{"formula": "PbCd₂F₆(110)", "sg": "No. 71", "xc": "ML-DFT (r2SCAN)", "ionization potential (IP) [eV]": 7.46}
{"formula": "Yb(OH)₂Cl(100)", "sg": "No. 11", "xc": "ML-DFT (r2SCAN)", "ionization potential (IP) [eV]": 7.04}
{"formula": "Na₂Gd₃VW₄O₂₀(114)", "sg": "No. 82", "xc": "ML-DFT (r2SCAN)", "ionization potential (IP) [eV]": 7.20}
{"formula": "HgGaF₅(100)", "sg": "No. 19", "xc": "ML-DFT (r2SCAN)", "ionization potential (IP) [eV]": 8.99}
{"formula": "Na₄MgBi₂(011)", "sg": "No. 14", "xc": "ML-DFT (r2SCAN)", "ionization potential (IP) [eV]": 3.06}
{"formula": "ordered Ga₀.₂₅Al₀.₇₅P(102)", "sg": "No. 121", "xc": "ML-DFT (r2SCAN)", "ionization potential (IP) [eV]": 5.90}
{"formula": "NaAg₇Ga₈O₁₆(101̄)", "sg": "No. 12", "xc": "ML-r²SCAN+rVV10", "ionization potential (IP) [eV]": 5.36}
{"formula": "KV₅S₈(201̄)", "sg": "No. 12", "xc": "ML-DFT (r2SCAN)", "ionization potential (IP) [eV]": 3.84}
{"formula": "SnSe", "sg": "Cmc21", "case": "(511) surface", "xc": "ML-DFT (r2SCAN)", "ionization potential (IP) [eV]": 4.82}
{"formula": "Ag₂PbMgSe₄(100)", "sg": "No. 82", "xc": "ML-r²SCAN+rVV10", "ionization potential (IP) [eV]": 5.61}
{"formula": "Sr6LiInBi6W2O22", "sg": "P-1", "case": "(001) surface", "xc": "ML-DFT (r2SCAN)", "ionization potential (IP) [eV]": 3.56}
{"formula": "C26H30O19", "sg": "I4/mmm", "case": "(112) surface", "xc": "ML-r²SCAN+rVV10", "ionization potential (IP) [eV]": 5.84}